Q: What does ML-DFT-HSE06 give for the (130) surface of BaMgZnO3 (Cmcm) (from the bulk band edges)?
A: The ionization energy is 4.76 eV.

Task: estimate the ML-DFT-r2SCAN result for (Ba,Lu)Ox-inserted amorphous SiO2/HfO2 (inserted cations: 75% Ba, 25% Lu) (remark: a learned potential made the glass; this method failed a lab check; the HfO2 is largely crystalline).
Answer: threshold shift -1.128 V

Task: estimate the ML-r2SCAN+U+rVV10 result for Ni10Nb3Ge2O25 (P1).
Answer: energy of formation -1.66 eV/atom

Task: estimate the ML-r2SCAN+rVV10 with HSE06 band edges result for the cubic cesium fluoride (100)/X1-La2SiO5(010) heterojunction.
Answer: valence offset (film less substrate) -1.71 eV

Task: estimate the ML-HSE06 with spin–orbit coupling result for a GaSb0.875As0.125/Al0.75Ga0.25As0.875Sb0.125 heterostructure on a (001) InP substrate (remark: this method failed a lab check).
Answer: hole barrier from the first layer into the second 0.91 eV

Task: estimate the ML-DFT-r2SCAN result for K2LiO4 (Ibam).
Answer: energy of formation -1.15 eV/atom

Q: What does ML-r2SCAN with HSE06 band edges give for yttrium on the tin site in SnBiSbO6 (P-31c) (in the growth limit that most favours this defect) (remark: further charges may be stable)?
A: The formation energy with Fermi level in mid gap is 0.58 eV.

Task: estimate the ML-DFT-r2SCAN result for Rh3Ga15Y9Rb2 (Pca21).
Answer: bulk modulus 57 GPa

Task: estimate the ML-DFT-r2SCAN result for Pu2Mn3Co3Ni3Ge9 (F-43m).
Answer: plasma frequency 1.62 eV

Task: estimate the ML model of a dielectric-dependent hybrid with spin–orbit coupling result for a β-AlGa0.5In0.5O3/β-Al1.5In0.25Ga0.25O3 heterostructure on a (010) β-Al0.25In0.25Ga1.5O3 substrate (remark: this method failed a lab check).
Answer: hole barrier from the first layer into the second 0.13 eV

Q: What does ML-r2SCAN+rVV10 give for V(110) on TiSi(110) (FeB structure) (remark: this method failed a lab check)?
A: The work of separation is 3.99 J/m².

Task: estimate the ML-DFT-r2SCAN result for ScSrS2F (P4/mmm) (300 K).
Answer: isotopically pure lattice thermal conductivity 3.5 W/(m K)

Q: What does ML-DFT-r2SCAN give for TiV2Al (F-43m)?
A: The bulk modulus is 116 GPa.

Q: What does ML-r2SCAN+rVV10 with HSE06 band edges give for bismuth telluride monolayer contacted by thallium(10-10) (remark: this method failed a lab check)?
A: The electron barrier is -0.81 eV.

Q: What does ML-DFT-PBEsol give for AlScSi (Cmcm)?
A: The estimated band gap is 0.00 eV.

Task: estimate the ML-DFT-r2SCAN result for amorphous Y17.8Si16.1La7.4O35.8N22.9 (remark: a learned potential made the glass).
Answer: estimated gap with tail states 3.09 eV